ML-DFT (r2SCAN) predicts that the (1 0 1) surface plane of Ir3Fe9B4 (Pm, No. 6) has a work function Φ of 4.60 eV. ML-r2SCAN+rVV10 gives the (1 1 2) surface plane of RhHf3O (Cmcm, No. 63) a work function Φ of 3.83 eV. ML-DFT (PBEsol) gives the (1 0 1) surface plane of Al3Mo4Cr (I4/mmm, No. 139) a work function Φ of 4.35 eV. ML-DFT (r2SCAN) predicts that the (0 1 0) surface plane of PtNbB (Pmc21, No. 26) has a work function Φ of 5.14 eV. ML-DFT (r2SCAN) gives the (0 0 1) surface plane of Au3Pd4Ca (Pmma, No. 51) a work function Φ of 4.65 eV. ML-DFT (PBEsol) predicts that the (10-14) surface plane of tungsten triboride (R-3m, No. 166) has a work function Φ of 4.98 eV. ML-DFT (r2SCAN) gives the (11-20) surface plane of Zn2Co2Mn (R-3m, No. 166) a work function Φ of 4.67 eV. ML-DFT (r2SCAN) gives the (114) surface of Sc5AsSe4 (I4/mmm) a work function Φ of 3.07 eV. ML-DFT (r2SCAN) predicts that the (1 0 1) surface plane of WNb4Ge3 (I4/mcm, No. 140) has a work function Φ of 4.11 eV. ML-DFT (r2SCAN) gives the (1 0 7) surface plane of GaCo3N4 (I41/amd, No. 141) a work function Φ of 4.84 eV. ML-DFT (r2SCAN) gives the (10-11) surface plane of HfPt3Zr2 (P63/mmc, No. 194) a work function Φ of 3.74 eV. ML-r2SCAN+rVV10 predicts that the (1 0 1) surface plane of Mg7Ni3B2Pt (P42/mmc, No. 131) has a work function Φ of 3.69 eV. ML-DFT (r2SCAN) predicts that the (0001) surface of YS (P63/mmc) has a work function Φ of 4.25 eV. ML-DFT (r2SCAN) gives the (2 1 1) surface plane of Al2GaZr (P4/mmm, No. 123) a work function Φ of 4.10 eV. ML-DFT (r2SCAN) predicts that the (1 0 2) surface plane of Bi4Mo26Rb (P4/mmm, No. 123) has a work function Φ of 3.91 eV. ML-DFT (r2SCAN) gives the (0 1 0) surface plane of Sn2Pt3Ir (Pmn21, No. 31) a work function Φ of 4.76 eV.